Y8CP3S4 (R-3m)
functional: ML-r2SCAN
resistivity scaling figure of merit ρλ for the best axis: 19.9 ×10⁻¹⁶ Ω m²

Ca₆AlGe₂ (P6̄2m, No. 189)
functional: ML-r2SCAN
resistivity scaling figure of merit ρλ for the best axis: 22.4 ×10⁻¹⁶ Ω m²

Bi3Se4 (R-3m)
functional: ML-r2SCAN+rVV10
resistivity scaling figure of merit ρλ for the best axis: 21.0 ×10⁻¹⁶ Ω m²

Co4Ni7Cu (P-3m1)
functional: ML-r2SCAN
resistivity scaling figure of merit ρλ for the best axis: 5.35 ×10⁻¹⁶ Ω m²

CaMgIn6 (Amm2)
functional: ML-r2SCAN
resistivity scaling figure of merit ρλ for the best axis: 11.7 ×10⁻¹⁶ Ω m²

Ca16La8Bi3Sb6As9P3 (P4mm)
functional: ML-r2SCAN
resistivity scaling figure of merit ρλ for the best axis: 46.2 ×10⁻¹⁶ Ω m²

Ba₂AgPb₂ (C2/m, No. 12)
functional: ML-r2SCAN
resistivity scaling figure of merit ρλ for the best axis: 28.7 ×10⁻¹⁶ Ω m²

SrPdIrGe₂ (I4̄m2, No. 119)
functional: ML-r2SCAN
resistivity scaling figure of merit ρλ for the best axis: 12.8 ×10⁻¹⁶ Ω m²